Estimates for ideal, clean interfaces

cubic PbF₂(111) with a monoclinic ScTaO₄(010) overlayer by estimated r2SCAN+rVV10 → work of separation (WoS) 0.93 J m-2
orthorhombic FeAl₆(100) with a cubic TiW(110) [bcc (110)] overlayer by estimated r2SCAN+rVV10 → work of separation (WoS) 3.78 J m-2